Neural-network predictions for possibly hypothetical materials (not first-principles results).

Q: What does ML-r2SCAN give for ErAgHg<sub>2</sub> intermetallic (space group P-6)?
A: The bulk modulus is 80 GPa.

Task: estimate the ML-r2SCAN+rVV10 result for a neutral vacant Se site in AgGeSbSe<sub>3</sub> (space group P2<sub>1</sub>/c) (μ_Se at the Se-rich limit).
Answer: defect formation energy 1.59 eV